These calculated values have been blurred a little, so none is exact

crystal & space group & system & method & remark & result \\
\hline
β-Si3N4 & - & O on N's site next to Si on N's site & approximate HSE06 & - & location of ε(+2/0) above the valence band edge 2.58 eV \\
h-BN & P63/mmc & V_B-H_i complex & approximate HSE06 & - & transition level for 0/-1 relative to the VBM 1.66 eV \\
α-Al2O3 & - & C on Al's site next to interstitial O & approximate HSE06 & - & ε(-1/-3) above the valence band maximum 5.7 eV \\
monoclinic ZrO2 & - & Cl_O-O_i complex & approximate HSE06 & Cl_O–O_i(+5) has rearranged away from the named sites; the host may rearrange around Cl_O–O_i(+5); Cl_O–O_i(+5) may not be converged; Cl_O–O_i(+3) has rearranged away from the named sites & energy of the +5/+3 transition above the valence band top 0.37 eV \\
β-Ga2O3 & - & single Ga vacancy directly beside one Si atom in place of a host Ga atom & approximate HSE06 & the host may rearrange around Si_Ga–v_Ga(+1); Si_Ga–v_Ga can rearrange into a lower defect & (+1/-2) level measured from the valence band maximum 1.9 eV \\
quartz (SiO2) & P3221 & nearest-neighbor pair of a F atom at an interstitial site and Ge at a Si site & approximate HSE06 & Ge_Si–F_i can rearrange into a lower defect & transition level above valence band (0/-1) 1.2 eV \\
4H-SiC & - & Mg substituting for Si paired with Sc in place of one Si atom & approximate HSE06 & - & 0/-1 ionization level above the VBM 1.21 eV \\
bixbyite Y2O3 & - & Al on Y's site next to Ge on Y's site & approximate HSE06 & some electrons of Al_Y–Ge_Y(-3) may be the host's own & position of the -1/-3 level above the VBM 4.62 eV \\
monoclinic HfO2 & - & C on the O site next to La in place of one Hf atom & approximate HSE06 & - & ε(-2/-3) above the valence band maximum 4.01 eV \\
InGaZnO4 & P2/m & N on O's site next to a vacancy of Zn, an ordered alloy & approximate HSE06 & the host may rearrange around N_O–v_Zn(+5); N_O–v_Zn(+5) may not be converged; N_O–v_Zn(+3) can rearrange into a lower defect; the host may rearrange around N_O–v_Zn(+3); N_O–v_Zn can rearrange into a lower defect & +5/+3 ionization level above the VBM 0.12 eV \\
HfZrO4 & Pc & zirconium vacancy, an ordered alloy & approximate HSE06 & v_Zr(0) can rearrange into a lower defect; the host may rearrange around v_Zr(0); the host may rearrange around v_Zr(-1); v_Zr can rearrange into a lower defect & transition level above valence band (0/-1) 1.19 eV \\
C & Fd-3m & O_C-S_C complex & approximate HSE06 & O_C–S_C(0) has rearranged away from the named sites & (+1/0) level measured from the valence band maximum 1.3 eV \\
wurtzite BeO & P63mc & F on O's site next to F on O's site & approximate HSE06 & F_O–F_O(-3) may not be converged & energy of the -2/-3 transition above the valence band top 8.6 eV \\
rhombohedral perovskite LaAlO3 & - & Mg on Al's site next to interstitial H & approximate HSE06 & - & +1/0 level, VBM-referenced 0.08 eV \\